Machine-learning estimates, not calculations

{"compound": "tetragonal Pd4S (110) with an orthorhombic ZrSi2 (001) overlayer", "method": "ML-estimated r²SCAN+rVV10", "work of separation [J/m²]": 4.11}
{"compound": "rhombohedral La4Ti3O12 (01-12) with an orthorhombic SiS2 (100) overlayer", "method": "ML-estimated r²SCAN+rVV10", "work of separation [J/m²]": 0.25}
{"compound": "cubic LaMg (111) with a hexagonal YB2 (11-20) overlayer", "method": "ML-estimated r²SCAN+rVV10", "work of separation [J/m²]": 2.57}
{"compound": "Fe(110) on Ta2C(0001) (anti-CdI2 structure)", "method": "ML-estimated r²SCAN+rVV10", "remark": "this method has passed no lab check, and failed one on pairs that react", "work of separation [J/m²]": 5.47}
{"compound": "cubic Pt (111) with a trigonal Ta2C (0001) overlayer", "method": "ML-estimated r²SCAN+rVV10", "work of separation [J/m²]": 6.3}
{"compound": "cubic Cs2PbCl6 (110) with a tetragonal Cu2ZnGeS4 (110) overlayer", "method": "ML-estimated r²SCAN+rVV10", "work of separation [J/m²]": 0.26}
{"compound": "hexagonal Tl (0001) with an orthorhombic TaNi3 (100) overlayer", "method": "ML-estimated r²SCAN+rVV10", "work of separation [J/m²]": 2.19}
{"compound": "P63/mmc Ti2GaN(0001) on P63/m Si3N4(10-10)", "method": "ML-estimated r²SCAN+rVV10", "remark": "this method failed a lab check: work of separation", "work of separation [J/m²]": 4.18}
{"compound": "Im-3m V(100) on P21/c As2Se3(010)", "method": "ML-estimated r²SCAN+rVV10", "remark": "this method failed a lab check: work of separation", "work of separation [J/m²]": 3.67}
{"compound": "cubic BaNbO3 (111) with a cubic Li (110) overlayer", "method": "ML-estimated r²SCAN+rVV10", "work of separation [J/m²]": 1.39}
{"compound": "tetragonal Cu2CdSiTe4 (110) with a hexagonal BaAg5 (10-10) overlayer", "method": "ML-estimated r²SCAN+rVV10", "remark": "this method failed a lab check: work of separation", "work of separation [J/m²]": 1.19}
{"compound": "Cmce Ga(001) on Pnma Ir2Si(001)", "method": "ML-estimated r²SCAN+rVV10", "work of separation [J/m²]": 2.98}
{"compound": "R-3m RbLuSe2(10-14) on Fm-3m NaI(110)", "method": "ML-estimated r²SCAN+rVV10", "work of separation [J/m²]": 0.3}
{"compound": "Pmc21 ScAlN2(110) [wurtzite (10-10)] on Pnma PbBi2S4(001)", "method": "ML-estimated r²SCAN+rVV10", "work of separation [J/m²]": 1.25}
{"compound": "monoclinic GdNbO4 (010) with a rhombohedral RbTmS2 (0001) overlayer", "method": "ML-estimated r²SCAN+rVV10", "work of separation [J/m²]": 0.3}
{"compound": "tetragonal CuMnAs (001) with a cubic HfRu (110) overlayer", "method": "ML-estimated r²SCAN+rVV10", "work of separation [J/m²]": 3.81}
{"compound": "trigonal TiSe2 (0001) with a rhombohedral LiPb (11-20) overlayer", "method": "ML-estimated r²SCAN+rVV10", "work of separation [J/m²]": 0.81}
{"compound": "hexagonal Tm (0001) with a tetragonal Mo5Si3 (110) overlayer", "method": "ML-estimated r²SCAN+rVV10", "work of separation [J/m²]": 3.67}
{"compound": "trigonal Ge3N4 (10-10) with a tetragonal InGaP2 (100) [zincblende (110)] overlayer", "method": "ML-estimated r²SCAN+rVV10", "work of separation [J/m²]": 2.07}
{"compound": "cubic PdGa (110) with a hexagonal Nb3Se4 (10-10) overlayer", "method": "ML-estimated r²SCAN+rVV10", "work of separation [J/m²]": 1.55}
{"compound": "tetragonal BaTiO3 (100) with a cubic Pt (111) overlayer", "method": "ML-estimated r²SCAN+rVV10", "remark": "this method failed a lab check: work of separation", "work of separation [J/m²]": 1.5}
{"compound": "cubic BAs (111)B with a GaSe (0001) (P-6m2) overlayer", "method": "ML-estimated r²SCAN+rVV10", "work of separation [J/m²]": 0.29}
{"compound": "cubic LaS (100) with a cubic ZrRu (111) overlayer", "method": "ML-estimated r²SCAN+rVV10", "work of separation [J/m²]": 2.61}
{"compound": "rhombohedral KLaTe2 (10-14) with a cubic Mo (110) overlayer", "method": "ML-estimated r²SCAN+rVV10", "remark": "this method failed a lab check: work of separation", "work of separation [J/m²]": 1.37}
{"compound": "hexagonal Ru (10-11) with a cubic FeNi3 (110) overlayer", "method": "ML-estimated r²SCAN+rVV10", "work of separation [J/m²]": 5.13}
{"compound": "Fm-3m Rh(100) on Pm-3m BaSnO3(100)", "method": "ML-estimated r²SCAN+rVV10", "remark": "this method failed a lab check: work of separation", "work of separation [J/m²]": 2.34}
{"compound": "tetragonal NbRu (110) with a trigonal NiTe2 (0001) overlayer", "method": "ML-estimated r²SCAN+rVV10", "work of separation [J/m²]": 2.52}
{"compound": "orthorhombic LaOS (111) with a cubic Pd3Sn (100) overlayer", "method": "ML-estimated r²SCAN+rVV10", "remark": "this method failed a lab check: work of separation", "work of separation [J/m²]": 1.48}
{"compound": "P63/mmc La(0001) on R-3m RbHoO2(10-11)", "method": "ML-estimated r²SCAN+rVV10", "remark": "this method failed a lab check: work of separation", "work of separation [J/m²]": 1.06}
{"compound": "orthorhombic Pd7Se4 (010) with a hexagonal Os (0001) overlayer", "method": "ML-estimated r²SCAN+rVV10", "work of separation [J/m²]": 3.03}
{"compound": "Pnma NaMgF3(001) on Fd-3m La2Zr2O7(110)", "method": "ML-estimated r²SCAN+rVV10", "work of separation [J/m²]": 0.62}
{"compound": "Ca (111) on top of PtSi (011)", "method": "ML-estimated r²SCAN+rVV10", "remark": "this method has passed no lab check, and failed one on pairs that react", "work of separation [J/m²]": 2.64}